Estimates from a network trained on simulations for materials that may not exist (not calculations):

When Re in Al at 700 K is calculated with ML-r2SCAN meta-GGA, the Gibbs energy of GB segregation is -0.29 eV.

When C in Ru at 850 K is calculated with ML-r2SCAN meta-GGA, the Gibbs energy of GB segregation is -1.04 eV.

We ran ML-r2SCAN meta-GGA on Pt-doped Al at 750 K and found that its Gibbs energy of GB segregation is -0.56 eV.

We ran ML-r2SCAN meta-GGA on Re in Cu at 750 K and found that its Gibbs energy of GB segregation is -0.26 eV.

When F-doped Ag at 600 K is calculated with ML-r2SCAN meta-GGA, the Gibbs energy of GB segregation is -0.61 eV.

When I-doped Ni at 700 K is calculated with ML-r2SCAN meta-GGA, the Gibbs energy of GB segregation is -1.31 eV.

When Hf-doped Al at 900 K is calculated with ML-r2SCAN meta-GGA, the Gibbs energy of GB segregation is -0.32 eV.

We ran ML-r2SCAN meta-GGA on N-doped Ni at 700 K and found that its Gibbs energy of GB segregation is -0.83 eV.

When O-doped Co at 550 K is calculated with ML-r2SCAN meta-GGA, the Gibbs energy of GB segregation is -1.04 eV.

We ran ML-r2SCAN meta-GGA on S-doped Au at 400 K and found that its Gibbs energy of GB segregation is -0.72 eV.

When N-doped W at 500 K is calculated with ML-r2SCAN meta-GGA, the Gibbs energy of GB segregation is -2.88 eV.

When Li-doped Ti at 800 K is calculated with ML-r2SCAN meta-GGA, the Gibbs energy of GB segregation is -0.15 eV.

We ran ML-r2SCAN meta-GGA on Bi-doped Mo at 600 K and found that its Gibbs energy of GB segregation is -1.64 eV.

When Se-doped Au at 500 K is calculated with ML-r2SCAN meta-GGA, the Gibbs energy of GB segregation is -0.49 eV.

We ran ML-r2SCAN meta-GGA on Pt-doped Au at 750 K and found that its Gibbs energy of GB segregation is -0.06 eV.

We ran ML-r2SCAN meta-GGA on Ta-doped Au at 850 K and found that its Gibbs energy of GB segregation is -0.15 eV.